Estimates, from a fitted model

# ML-estimated hardness [GPa]; ML-estimated bulk modulus [gigapascals]
SrSmAgS3 | 2.21 58
Mg0.99Gd0.01 | 0.59 35.2
Cu2.1Zn1.04Ge0.48Si0.4608Sn0.0192Se4 | 3.14 69
Lu2TeS6 | 2.52 51
GeV4Te8 | 2.78 49.4
Ta0.97Au0.03 | 2.40 204
Ta0.04BW0.96 | 30.6 366
Rb5Se3 | 0.53 18.7
NaCeIn2 [P4/nmm] | 1.65 42.8
Hf6Fe23 [Fm-3m] | 7.1 157
Ag0.03Ga0.141Bi1.02Pd0.96Pt0.02S0.02Se0.799 | 2.90 83
CaN | 4.75 65
K4MnBr3O13 | 1.65 22.9
RhSbSe | 9.2 128
Zn4Y3Pd4 | 4.51 99
Fe0.83Ni0.17Si | 10.3 191
Ce0.7Nd0.3 | 0.404 23.5
Y3Ga | 1.70 52
Rb2Mo3S7Cl6 | 0.96 14.4
silver hydride | 1.14 55
CdGa2GeS6 | 4.02 42.3
Ta0.04SiB1.96Mo5 | 18.1 279
Zr0.7Ta0.3N0.927 | 18.9 266
Sr5CuSn3 | 2.14 36.6